Estimates from a network trained on simulations for materials that may not exist:

intermetallic Zr8La6Ni (space group R-3) was studied in ML-r²SCAN, where its Young's modulus (Y) equals 54 GPa.

ScAlP2O8 (space group I-4m2) was studied in ML-r²SCAN, where its Young's modulus (Y) equals 246 GPa.

Within ML-r2SCAN+rVV10, NiScAlS4 (nickel scandium aluminum sulfide) (space group Pnma) is found to have a Young's modulus (Y) of 101 GPa.

In2MoSi6 (indium molybdenum silicide) (space group C222) was studied in ML-r²SCAN, where its Young's modulus (Y) equals 192 GPa.

Within ML-r2SCAN+U, Ni5P6VO24 (space group R3) is found to have a Young's modulus (Y) of 136 GPa.

PbYO2 (lead yttrium oxide) (space group P4/mmm) was studied in ML-r2SCAN+rVV10, where its Young's modulus (Y) equals 93 GPa.

Ba2InSe4 (barium indium selenide) (space group P-1) was studied in ML-r2SCAN+rVV10, where its Young's modulus (Y) equals 37.6 GPa.

Within ML-r²SCAN, intermetallic AgBi2Au (space group Pm-3m) is found to have a Young's modulus (Y) of 39.8 GPa.